Machine-learning estimates, not calculations

rock salt magnesium oxide, V_O-mediated P_O diffusion, charge state +1
functional: ML-estimated r²SCAN
migration barrier: 2.96 eV

cubic aluminum arsenide, O–vacancy defect pair (O_As–V_As)
functional: surrogate HSE
binding energy of the complex (positive if bound) for E_F at the VBM: -0.33 eV

hexagonal boron nitride, C–Sn defect pair (C_B–Sn_B)
functional: surrogate HSE
binding energy of the complex (positive if bound) for (C_B-Sn_B)′′ from C_B′ + Sn_B′: 0.88 eV

wurtzite aluminum nitride, Fe–Sr defect pair (Fe_Al–Sr_Al)
functional: ML-predicted HSE
remark: shallow levels aren't counted
(-1/-2) CTL above the VBM: 3.98 eV

alpha-quartz silica, P–C defect pair (P_Si–Cᵢ)
functional: surrogate HSE
remark: shallow levels aren't counted
(+1/0) CTL above the VBM: 4 eV

cubic Y2O3 (space group Ia-3), Ga on O's site next to O on Y's site
functional: estimated HSE
binding energy of the complex (positive if bound) for (Ga_O-O_Y)′′′ from Ga_O′ + O_Y′′: 2.91 eV

monoclinic hafnium oxide, Te–W defect pair (Te_O–W_Hf)
functional: surrogate HSE
remark: shallow levels aren't counted
(-2/-3) CTL above the VBM: 5.35 eV

zinc blende indium phosphide, V_P-mediated S_P diffusion, charge state -2
functional: ML-predicted HSE
migration barrier: 2.37 eV

corundum (alumina), Ni–O defect pair (Niᵢ–Oᵢ)
functional: ML-HSE
binding energy of the complex (positive if bound) for (Niᵢ-Oᵢ)•• from Niᵢ•• + Oᵢ×: 0.53 eV

germanium-I, F–Te defect pair (F_Ge–Te_Ge)
functional: ML-predicted HSE
binding energy of the complex (positive if bound) for (F_Ge-Te_Ge)′ from F_Ge′ + Te_Ge•• + 2 e⁻: 2.06 eV

4H-SiC (space group P63mc), Cr on C's site next to vanadium (V, which isn't a vacancy) on Si's site
functional: ML-predicted HSE
binding energy of the complex (positive if bound) for (Cr_C-vanadium_Si)•• from Cr_C• + vanadium_Si•: 1.01 eV

beta-Si3N4 (space group P63/m), O on N's site next to Zn on Si's site
functional: ML-predicted HSE
remark: shallow levels aren't counted
(0/-1) CTL above the VBM: 0.66 eV

ceria (CeO2) (space group Fm-3m), Be on Ce's site next to F on O's site
functional: ML-HSE
binding energy of the complex (positive if bound) for (Be_Ce-F_O)• from Be_Ce× + F_O•: 0.54 eV

zircon (ZrSiO₄), Sb–Ta defect pair (Sb_Si–Ta_Si)
functional: surrogate HSE
remark: shallow levels aren't counted
(0/-1) CTL above the VBM: 5.45 eV

Si2N2O (space group Cmc21), Ar migration by the interstitial mechanism, orthorhombic, charge -2
functional: surrogate r²SCAN
migration barrier: 0.86 eV

wurtzite zinc oxide, V_Zn-mediated Sn_Zn diffusion, charge state -2
functional: ML-predicted r²SCAN
migration barrier: 1.27 eV